These calculated values have been blurred a little, so none is exact

Crystal & Symmetry & System & Method & Remark & Result \\
\hline
monoclinic HfO2 & P21/c & nearest-neighbour configuration of a vacancy on the O sublattice and S at a site normally held by O & approximate HSE06 & S_O–v_O(+6) is lower with its parts further apart; S_O–v_O(+6) has rearranged away from the named sites; S_O–v_O(+6) may not be converged; the host may rearrange around S_O–v_O(+6); a level of S_O–v_O may be missing & position of the +6/+4 level above the VBM 0.65 eV \\
4H-SiC & - & B on Si's site next to Mg on Si's site & approximate HSE06 & B_Si–Mg_Si can rearrange into a lower defect & transition level above valence band (-1/-2) 1.25 eV \\